Machine-learning estimates, not calculations

Calculations on the (Li$_{i}$–Ti$_{Hf}$) defect complex in o-hafnium dioxide in Pca2$_{1}$ with ML-predicted HSE06 yield a binding energy (positive if they attract) (Fermi level at the host's own trapped hole's level) of 0.22 eV.

Calculations on Ni on Si's site next to Te on C's site in 4H-SiC in P63mc with ML-HSE06 yield a binding energy (positive if they attract) (Ni_Si(-2) + Te_C(+1) → Ni_Si–Te_C(-1)) of 2.28 eV.